These calculated values have been blurred a little, so none is exact.

If approximate dielectric-dependent hybrid+SOC is used for the junction between strontium hafnate and YLuO3 on a (001) Sr0.5Pb0.5Zr0.75Ge0.25O3 substrate, the resulting hole barrier from the first layer into the second is about -0.9 eV.
We report the approximate HSE06+SOC hole barrier from the first layer into the second for the junction between gallium antimonide and In0.8125Ga0.1875As0.875Sb0.125 on a (001) GaSb substrate as 0.50 eV.
What does approximate HSE06+SOC give for the hole barrier from the first layer into the second of the junction between In0.6875Al0.3125As0.375P0.625 and indium phosphide on a (001) InP substrate? about -0.15 eV.
For the hole barrier from the first layer into the second for the junction between In0.6875Ga0.3125As0.625P0.375 and In0.9375Ga0.0625P on a (001) InP substrate, the approximate HSE06+SOC value is about 0.24 eV.
For the hole barrier from the first layer into the second of the junction between indium arsenide and InAs0.125P0.875 on a (110) GaSb substrate, approximate HSE06+SOC yields 0.2 eV.
With the approximate dielectric-dependent hybrid+SOC functional, the hole barrier from the first layer into the second for the junction between KTa0.25Sb0.75O3 and calcium zirconate on a (001) KTa0.25Sb0.75O3 substrate works out to -0.3 eV.
The approximate HSE06+SOC prediction for the hole barrier from the first layer into the second of the junction between In0.6875Ga0.3125P and In0.0625Al0.375Ga0.5625P on a (001) GaAs substrate is 0.1 eV.
The entry for the junction between In0.375Ga0.625P and Al0.625Ga0.375P on a (001) GaP substrate records the approximate HSE06+SOC hole barrier from the first layer into the second as 0.67 eV.
Estimated hole barrier from the first layer into the second for the junction between β-Al0.5Ga1.5O3 and β-Al1.25Ga0.75O3 on a (−201) β-Al1.25In0.25Ga0.5O3 substrate (remark: this method failed a lab check: barrier for holes) (approximate dielectric-dependent hybrid+SOC): about 0.26 eV.
